Estimates, from a fitted model

# ML-estimated volume per atom [Å³]; ML-estimated characteristic Debye temperature [K]; ML-estimated formation enthalpy [eV/atom]
I213 Ba3Bi2S5Br2 is 30, 185, -1.55
CaRhGe is 19.5, 292, -0.77
SmOF is 14.2, 395, -4.18
TbInAl2 is 21, 300, -0.49
Sr5C2N6 is 17.8, 293, -0.92
Ge2Te5H6 is 22, 154, 0.00
DyAuSb is 24, 221, -0.88
LiTaTeO5 is 13.5, 327, -2.25
KGaAsO4F is 13.6, 397, -2.15
MgH8P2Br2N2 is 13.6, 271, -0.50
NdMnSO is 17.5, 297, -2.36
Gd11Lu5O24 is 15.2, 370, -3.82
La0.2Ca0.8ZnO3 is 12.5, 432, -2.16
K2Ga6Ge3Te14 is 32, 163, -0.47
Na3O8P2Sm is 12.6, 459, -2.90
HfTe8Mo2O2Br14 is 32, 127, -0.72
YbSn2 is 26, 205, -0.61
La0.4Y0.6H3 is 10.3, 454, -0.62
ErTiMnHO4 is 11.1, 428, -2.75
Rb2Co3N24 is 15.5, 253, 0.40
ZrGeSb is 21, 372, -0.72
P21/c Ho3Ge3O10F is 12.7, 439, -3.00
HgCd3Te3.76Se0.24 is 33, 152, -0.42
La2Na2Se5 is 27, 204, -1.76
CsRbSiF6 is 18.2, 191, -3.38
Co0.19Fe2.81Si is 11.3, 483, -0.26
LiNiPd2 is 13.2, 307, -0.23
V6As2H15N3O is 9.0, 437, -0.43
MgInAl0.9Ga0.1Te4 is 33, 186, -0.65
Ia-3 GeTe3O8 is 14.3, 301, -1.32
Nb3S4 is 19.0, 349, -1.23
P-1 H6SnNC3Br3O is 15.6, 170, -0.42